Estimates, from a fitted model

# ML-estimated shear modulus [GPa]; ML-estimated bulk modulus [GPa]; ML-estimated melting point [K]; ML-estimated Debye temperature θ_D [K]; ML-estimated thermal conductivity λ [W/(m K)]
Cr6AlTaB9, 174, 238, 2100, 757, 11.1
Mg1.92Mn0.08Si0.79Sn0.2Sb0.01, 43.1, 54, 1200, 473, 2.67
SnBaS3, 27.6, 53, 1300, 269, 1.02
Cu2Re, 88, 205, 1600, 364, 41.4
NbC0.6844N0.2796, 191, 305, 3300, 698, 48.4
Ba0.92Ni4Sb8.26Sn3.74, 43.0, 79, 1100, 264, 14.2
La0.9Nd0.1Se3Ga, 24.9, 56, 1400, 230, 0.75
Ga2Sm2SrO7, 83, 159, 1900, 496, 2.81
Ce0.03Yb0.97, 10.1, 16.9, 1100, 115, 1.37
Al2CaGd2O7, 109, 179, 2100, 587, 2.97
Nb0.1Sb1.9O5, 75, 136, 1500, 465, 9.4
Ni4Sb9.6Sn2.4, 40.3, 81, 940, 238, 18.2
Ge2Ru, 92, 169, 1500, 444, 6.1
Na0.9Bi0.1F (Fm-3m, cubic), 23.6, 42.6, 1000, 380, 2.35
Cd2Ge0.158Si0.632Sn0.2Sb0.01, 27.0, 59, 780, 222, 4.56
Ga2AlLiO6, 60, 124, 1700, 573, 6.5